| Compound | Functional | Remark | Hole barrier from the first layer into the second [eV] |
|---|---|---|---|
| InAs0.8125Sb0.1875/AlSb on InP(001) | ML-HSE06 + SOC | this method failed a lab check | -0.04 |
| Al0.5625Ge0.3125Sn0.125/Si0.9375Sn0.0625 heterojunction, (110) orientation, at the in-plane lattice constant of Ge | ML-HSE06 + SOC | this method failed a lab check | 0.15 |
| In0.625Ga0.375As0.1875P0.8125/In0.3125Al0.375Ga0.3125As on InP(001) | ML-HSE06 + SOC | this method failed a lab check | -0.11 |
| AlAs0.5625Sb0.4375/In0.5Al0.375Ga0.125As on In0.25Al0.75As(001) | ML-HSE06 + SOC | this method failed a lab check | 0.18 |
| Zn0.25Cd0.75Se/Cd0.125Mg0.875Se0.4375Te0.5625 heterojunction, (001) orientation, at the in-plane lattice constant of GaAs | ML-HSE06 + SOC | this method failed a lab check | -0.29 |
| In0.5625Ga0.4375As/In0.25Ga0.75Sb heterojunction, (001) orientation, at the in-plane lattice constant of Al0.9375Ga0.0625Sb | ML-HSE06 + SOC | this method failed a lab check | -0.41 |
| AlAs0.0625Sb0.9375/Al0.6875Ga0.3125As0.4375Sb0.5625 heterojunction, (001) orientation, at the in-plane lattice constant of GaSb | ML-HSE06 + SOC | this method failed a lab check | -0.04 |
| Al0.75Ga0.25As0.5625Sb0.4375/In0.5Al0.5As heterojunction, (001) orientation, at the in-plane lattice constant of InAs | ML-HSE06 + SOC | this method failed a lab check | 0.25 |
| Si0.15625Ge0.71875Sn0.125/Si0.5625Ge0.4375 heterojunction, (001) orientation, at the in-plane lattice constant of Si | ML-HSE06 + SOC | this method failed a lab check | 0.71 |
| GaAs0.4375P0.5625/In0.0625Ga0.9375As0.8125P0.1875 heterojunction, (110) orientation, at the in-plane lattice constant of GaAs | ML-HSE06 + SOC | this method failed a lab check | -0.12 |
| In0.375Al0.4375Ga0.1875As/InAs heterojunction, (001) orientation, at the in-plane lattice constant of InP | ML-HSE06 + SOC | this method failed a lab check | -0.33 |
| In0.6875Ga0.3125As/In0.25Al0.75As on GaAs(001) | ML-HSE06 + SOC | this method failed a lab check | 0.54 |
| GaSb/In0.1875Al0.75Ga0.0625As0.5Sb0.5 heterojunction, (001) orientation, at the in-plane lattice constant of InP | ML-HSE06 + SOC | this method failed a lab check | 0.77 |
| In0.625Ga0.375As0.25P0.75/GaAs0.75Sb0.25 heterojunction, (001) orientation, at the in-plane lattice constant of In0.25Al0.75As | ML-HSE06 + SOC | this method failed a lab check | -0.55 |
| AlAs0.4375P0.5625/Hg0.375Zn0.625S heterojunction, (001) orientation, at the in-plane lattice constant of GaAs | ML-HSE06 + SOC | this method failed a lab check | 0.46 |
| In0.25Ga0.75As/In0.125Al0.6875Ga0.1875P heterojunction, (110) orientation, at the in-plane lattice constant of GaAs | ML-HSE06 + SOC | this method failed a lab check | 0.89 |
| Ge/In0.25Ga0.75As0.6875Sb0.3125 heterojunction, (001) orientation, at the in-plane lattice constant of In0.375Ga0.625As | ML-HSE06 + SOC | this method failed a lab check | 0.25 |
| Si0.75Ge0.25/Al0.6875Ga0.3125As0.625P0.375 heterojunction, (110) orientation, at the in-plane lattice constant of GaAs | ML-HSE06 + SOC | this method failed a lab check | 0.59 |
| In0.8125Al0.125Ga0.0625As/CdS0.375Se0.625 heterojunction, (001) orientation, at the in-plane lattice constant of CdTe | ML-HSE06 + SOC | this method failed a lab check | 0.79 |
| In0.875Ga0.125As/ZnS0.125Se0.5Te0.375 heterojunction, (001) orientation, at the in-plane lattice constant of In0.375Ga0.625As | ML-HSE06 + SOC | this method failed a lab check | 0.58 |
| Zn0.375Cd0.625Se/AlAs0.625Sb0.375 heterojunction, (110) orientation, at the in-plane lattice constant of InP | ML-HSE06 + SOC | this method failed a lab check | -0.93 |
| In0.3125Ga0.6875As/AlP0.8125Sb0.1875 heterojunction, (001) orientation, at the in-plane lattice constant of In0.3125Ga0.6875P | ML-HSE06 + SOC | this method failed a lab check | 0.66 |
| Hg0.25Cd0.5625Mg0.1875Te/Cd0.625Mg0.375Te heterojunction, (110) orientation, at the in-plane lattice constant of InSb | ML-HSE06 + SOC | this method failed a lab check | 0.27 |
| In0.8125Ga0.1875As/In0.375Al0.3125Ga0.3125As heterojunction, (001) orientation, at the in-plane lattice constant of In0.625Al0.375As | ML-HSE06 + SOC | this method failed a lab check | 0.14 |
| GaAs0.125P0.875/GaAs0.875P0.125 heterojunction, (001) orientation, at the in-plane lattice constant of GaAs | ML-HSE06 + SOC | this method failed a lab check | -0.19 |
| GaP/Al0.375Ga0.625P on GaAs0.8125P0.1875(001) | ML-HSE06 + SOC | this method failed a lab check | 0.23 |
| In0.5Ga0.5P/In0.0625Al0.3125Ga0.625P on Zn0.875Cd0.125Se(001) | ML-HSE06 + SOC | this method failed a lab check | 0.00 |
| GaP/Al0.9375Ga0.0625As0.5Sb0.5 heterojunction, (001) orientation, at the in-plane lattice constant of AlAs0.75Sb0.25 | ML-HSE06 + SOC | this method failed a lab check | -0.20 |
| In0.25Ga0.75As/GaAs0.5625P0.4375 heterojunction, (001) orientation, at the in-plane lattice constant of In0.125Al0.875Sb | ML-HSE06 + SOC | this method failed a lab check | 0.00 |
| Zn0.875Mg0.125Se/AlAs heterojunction, (110) orientation, at the in-plane lattice constant of In0.375Ga0.625P | ML-HSE06 + SOC | this method failed a lab check | -0.63 |
| In0.6875Ga0.3125As0.75P0.25/In0.0625Al0.5Ga0.4375As on AlSb(001) | ML-HSE06 + SOC | this method failed a lab check | -0.01 |
| GaAs0.5Sb0.5/GaSb on GaSb(001) | ML-HSE06 + SOC | this method failed a lab check | -0.08 |